Values estimated by a neural network for possibly hypothetical materials.

When the (2 1 1) surface of tetragonal Fe2VNi (space group P4/mmm, #123) is calculated with ML-r²SCAN, the WF is 4.4 eV. When the (01-13) surface of trigonal AuSbSe4 (space group P-3m1, #164) is calculated with ML-r2SCAN+D4, the WF is 5.3 eV.